A fitted model's guesses for real and hypothetical materials (not calculations).

Task: estimate the ML-r²SCAN with HSE06 band edges result for a Sb-for-Sn substitution (SbSn) in Zn2SnO4 in Imma (in the growth that favours it most) (remark: further charges may be stable).
Answer: E_form (EF at midgap) -1.1 eV

Q: What does ML-r²SCAN with HSE06 band edges give for a Mg-for-Y substitution (MgY) in SrY2O4 in Cmcm (in the growth that favours it most) (remark: further charges may be stable)?
A: The E_form (EF at midgap) is 0.6 eV.